Inset: Hf0.8Zr0.2; ML-estimated elastic constant C33 = 160 GPa.